ML estimates for known or invented materials:

[ML-r2SCAN] WTiTe6 in P4/mmm: smallest principal plasma frequency = 1.31 eV